Estimated by a model fitted to DFT

Mo2N (101) deposited on CaCO3 (10-11) was studied in ML-predicted r2SCAN+rVV10 (remark: this method failed a lab check: work of separation), where its work of separation equals 1.01 J m-2. Pm (0001) deposited on Mo2C (101) was studied in ML-predicted r2SCAN+rVV10, where its work of separation equals 3.68 J m-2. Within ML-predicted r2SCAN+rVV10, Cmcm Hf3AlN(021) on P-6m2 WC(10-10) is found to have a work of separation of 5.03 J m-2. Within ML-predicted r2SCAN+rVV10, In2O3 (110) deposited on Si2CN4 (100) is found to have a work of separation of 1.55 J m-2. Within ML-predicted r2SCAN+rVV10, the Ta2Si (112)–RuAl (110) interface (remark: this method has passed no lab check, and failed one on pairs that react) is found to have a work of separation of 4.23 J m-2. Within ML-predicted r2SCAN+rVV10, RbLaS2 (0001) deposited on MgCl2 (0001) is found to have a work of separation of 0.14 J m-2. MoSe2 (0001) deposited on BaGeO3 (001) was studied in ML-predicted r2SCAN+rVV10, where its work of separation equals 0.36 J m-2. Within ML-predicted r2SCAN+rVV10, the BeO (10−10)–Rh (111) interface (remark: this method failed a lab check: a work of adhesion's change between two substrates) is found to have a work of separation of 0.95 J m-2. PdGe (011) deposited on Ga2S3 (010) was studied in ML-predicted r2SCAN+rVV10 (remark: this method failed a lab check: work of separation), where its work of separation equals 0.74 J m-2. Within ML-predicted r2SCAN+rVV10, P4/nmm LiOH(001) on R-3m NaYS2(10-14) is found to have a work of separation of 0.51 J m-2. Within ML-predicted r2SCAN+rVV10, ZrW2 (100) deposited on Mn2Au (001) is found to have a work of separation of 4.49 J m-2. Within ML-predicted r2SCAN+rVV10, Cu2ZnSnS4 (100) deposited on CaSb2O6 (10-12) is found to have a work of separation of 1.08 J m-2. InP (110) deposited on ScNiSb (100) was studied in ML-predicted r2SCAN+rVV10, where its work of separation equals 1.4 J m-2. Within ML-predicted r2SCAN+rVV10, the Li2O (110)–Be (0001) interface (remark: this method failed a lab check: a work of adhesion's change between two substrates) is found to have a work of separation of 1.62 J m-2. Within ML-predicted r2SCAN+rVV10, P21/m MoTe2(001) on P4/mbm RbAlF4(100) (remark: this method failed a lab check: work of separation) is found to have a work of separation of 0.22 J m-2. Within ML-predicted r2SCAN+rVV10, SrSn (001) deposited on SrCaGe (001) (remark: this method failed a lab check: work of separation) is found to have a work of separation of 0.88 J m-2. BaAg5 (0001) deposited on TiRe (111) was studied in ML-predicted r2SCAN+rVV10, where its work of separation equals 2.7 J m-2. Within ML-predicted r2SCAN+rVV10, P63/m Ti3Se4(10-10) on Pm-3m SrHg(110) is found to have a work of separation of 1.24 J m-2. YbSi2 (11-21) deposited on SiSe2 (110) was studied in ML-predicted r2SCAN+rVV10 (remark: this method failed a lab check: work of separation), where its work of separation equals 0.63 J m-2. Pd (111) deposited on RbTmS2 (0001) was studied in ML-predicted r2SCAN+rVV10 (remark: this method failed a lab check: work of separation), where its work of separation equals 0.51 J m-2. W2C (010) deposited on ZrTe2 (0001) was studied in ML-predicted r2SCAN+rVV10, where its work of separation equals 1.67 J m-2. Ru (10-10) deposited on Ag2BaSnSe4 (010) was studied in ML-predicted r2SCAN+rVV10 (remark: this method failed a lab check: work of separation), where its work of separation equals 2.26 J m-2. Within ML-predicted r2SCAN+rVV10, Cu (100) deposited on SrAl4O7 (110) (remark: this method failed a lab check: work of separation) is found to have a work of separation of 1.32 J m-2. Within ML-predicted r2SCAN+rVV10, Cu (100) deposited on SrGeTeO6 (0001) (remark: this method failed a lab check: work of separation) is found to have a work of separation of 0.44 J m-2. Nb3Sn (111) deposited on HfSe2 (0001) was studied in ML-predicted r2SCAN+rVV10 (remark: this method failed a lab check: work of separation), where its work of separation equals 1.37 J m-2. Within ML-predicted r2SCAN+rVV10, I4/m Zr5Te4(100) on Fm-3m HfN(100) is found to have a work of separation of 0.77 J m-2. Pnma CaTiO3(010) on P4/nmm WO3(001) was studied in ML-predicted r2SCAN+rVV10, where its work of separation equals 0.59 J m-2. Within ML-predicted r2SCAN+rVV10, the Pt-terminated PtCoO2 (0001)–Nb (110) interface (remark: this method has passed no lab check, and failed one on pairs that react) is found to have a work of separation of 6.67 J m-2. Mg2Si (110) deposited on BaPdS2 (110) was studied in ML-predicted r2SCAN+rVV10, where its work of separation equals 0.88 J m-2. Within ML-predicted r2SCAN+rVV10, Fm-3m TaC(100) on R-3m SnSb2Te4(0001) (remark: this method failed a lab check: work of separation) is found to have a work of separation of 0.68 J m-2. PdTe (10-10) deposited on cubic PbTiO3 (100) was studied in ML-predicted r2SCAN+rVV10 (remark: this method failed a lab check: work of separation), where its work of separation equals 0.43 J m-2. Within ML-predicted r2SCAN+rVV10, TaMoN (001) deposited on BaTe (100) (remark: this method failed a lab check: work of separation) is found to have a work of separation of 0.78 J m-2.